# Output of a DFT surrogate for materials that may not exist (not first-principles results)

Task: estimate the ML-r2SCAN result for triclinic yttrium indium bromide YInBr6 (space group #2).
Answer: rigidity modulus 6 GPa

Task: estimate the ML-r²SCAN+rVV10 result for orthorhombic AgHgAsO4 (space group #43).
Answer: rigidity modulus 17 GPa

Task: estimate the ML-r²SCAN+rVV10 result for rhombohedral TcSb5O12(SeO4)4 (space group #146).
Answer: rigidity modulus 42 GPa

Q: What does ML-r²SCAN+rVV10 give for cubic Ba2CuBi intermetallic (space group #225)?
A: The rigidity modulus is 18 GPa.

Q: What does ML-r2SCAN give for Mn3Be4Si8Os3Ru6 (space group I4/mmm)?
A: The rigidity modulus is 134 GPa.

Task: estimate the ML-r2SCAN result for cubic potassium lithium cobalt fluoride K2LiCoF6 (space group #225).
Answer: rigidity modulus 33 GPa

Q: What does ML-r2SCAN give for trigonal MgCu2In2 intermetallic (space group #164)?
A: The rigidity modulus is 45 GPa.

Task: estimate the ML-r2SCAN result for orthorhombic Hf2V5Ni3 intermetallic (space group #63).
Answer: rigidity modulus 67 GPa

Task: estimate the ML-r2SCAN result for tetragonal calcium manganese hafnium selenide CaMnHf2Se6 (space group #141).
Answer: rigidity modulus 21 GPa

Task: estimate the ML-r2SCAN result for Li2SiAl (space group F-43m).
Answer: rigidity modulus 43 GPa

Q: What does ML-r2SCAN give for monoclinic magnesium indium antimonide Mg8In2Sb (space group #12)?
A: The rigidity modulus is 16 GPa.

Task: estimate the ML-r²SCAN+rVV10 result for tetragonal gold indium molybdenum sulfide Au2In2MoS4 (space group #132).
Answer: rigidity modulus 15 GPa

Q: What does ML-r²SCAN+U+rVV10 give for Te3Mo2O15 (space group R3c)?
A: The rigidity modulus is 59 GPa.

Task: estimate the ML-r²SCAN+U result for tetragonal palladium titanium oxide Pd2TiO6 (space group #136).
Answer: rigidity modulus 87 GPa

Task: estimate the ML-r2SCAN result for orthorhombic manganese arsenide Mn3As2 (space group #36).
Answer: rigidity modulus 36 GPa

Q: What does ML-r2SCAN give for Mg2NiP2 (space group I4/mmm)?
A: The rigidity modulus is 35 GPa.